Estimates, from a fitted model

For each compound: ML-estimated bulk modulus [GPa]; ML-estimated formation enthalpy [eV per atom]
Na0.5Pt0.5, 80 -0.26
GdO, 150 -3.13
RbGe2Se6, 16 -0.49
Zr0.63Rb0.4Se2, 25 -1.28
Co₂TbSb, 120 -0.54
ScMn₁.₂Cr₀.₈, 90 -0.14
Cr2Ga2C, 130 -0.17
FeHoSi₂O₇, 140 -3.03
Sr₀.₉Ba₀.₁O₂ (Pa3̄), 80 -2.21
K₃DyP₂O₈, 55 -2.94
Ca5Pt, 26 -0.39
Ir₂Al₄Mn, 180 -0.75
K3ScF6, 36 -3.58
AsSO₂F₅, 11 -1.81
Ce₀.₂₁Gd₀.₇₉, 33 -0.08
KSrCaMnF9, 49 -3.48